Learned estimates of DFT results for known or invented materials (not calculations):

P6/mmm LaCu2(10-11) on P42/nmc ZrO2(001) by ML-r2SCAN+rVV10 (remark: this method failed a lab check) → work of separation 1.56 J/m²
Nd2SeO3 (No. 14) by ML-r2SCAN and r2SCAN+rVV10 → electronic permittivity 5.30
(100) FeGaTiO5 surface (No. 62) by ML-DFT-r2SCAN → ionization potential 6.80 eV
tetragonal FePt(100)/orthorhombic SnS(100) interface by ML-r2SCAN+rVV10 with HSE06 band edges (remark: this method failed a lab check) → electron barrier 0.34 eV
BaHo2SrO5 (No. 71) by ML-r2SCAN+U, with HSE06's ε∞ → static dielectric constant 24.3
(114) PdPt7Bi2Sb2 surface (No. 139) by ML-DFT-r2SCAN → surface energy 0.94 J/m2
ZnAl2O4 (No. 82) by ML-DFT-r2SCAN → electronic permittivity by r2SCAN 2.86
(0001) CoTiSbO6 surface (No. 149) by an ML model of the study of adsorption in HSE06+D4 (starting from r2SCAN's structures) → adsorption energy of NH3 by HSE06+D4 -1.80 eV
orthorhombic LaScO3(100) with a cubic GaP(110) overlayer by ML-r2SCAN+rVV10 with HSE06 band edges → valence offset (film less substrate) 2.88 eV
InTiF4 (C2/c) by ML-r2SCAN+U → estimated band gap 1.68 eV
Ti2RhGa3 (No. 194) by ML-DFT-r2SCAN → estimated band gap 0.00 eV
Sr2SeS (P4/nmm) by ML-DFT-HSE06 → electronic permittivity 4.47
Ir2WO6 (No. 150) by ML-r2SCAN+U+rVV10 → shear modulus 100 GPa
ZnCd2Rh6Se12 (No. 227), Nd dopant on a Cd site, in the growth that favours it most by ML-r2SCAN with HSE06 band edges (remark: further charges may be stable) → formation energy with Fermi level in mid gap 1.48 eV
MgCl2 (No. 205) by ML-PBE0 → static dielectric constant 7.1
EuBi5 (No. 191) by ML-DFT-PBEsol → resistivity at 300 K 67 μΩ cm